Neural-network predictions.

bilayer SbAsO3
functional: ML-r²SCAN+rVV10
remark: this method failed a lab check
energy per unit area required to separate the layers: 0.358 J m-2

two-layer NbOBr
functional: ML-r²SCAN+rVV10
remark: this method failed a lab check
energy per unit area required to separate the layers: 0.256 J m-2

bilayer PdPb2O2Cl2
functional: ML-r²SCAN+rVV10
remark: this method failed a lab check
energy per unit area required to separate the layers: 0.414 J m-2

bilayer AsGeTe
functional: ML-r²SCAN+rVV10
remark: this method failed a lab check
energy per unit area required to separate the layers: 0.296 J m-2

two-layer TaPd2Te3
functional: ML-r²SCAN+rVV10
remark: this method failed a lab check
energy per unit area required to separate the layers: 0.367 J m-2

bilayer WCu2Te4
functional: ML-r²SCAN+rVV10
remark: this method failed a lab check
energy per unit area required to separate the layers: 0.338 J m-2

two-layer SbAgTe2
functional: ML-r²SCAN+rVV10
remark: this method failed a lab check
energy per unit area required to separate the layers: 0.376 J m-2

two-layer YCI
functional: ML-r²SCAN+rVV10
remark: this method failed a lab check
energy per unit area required to separate the layers: 0.238 J m-2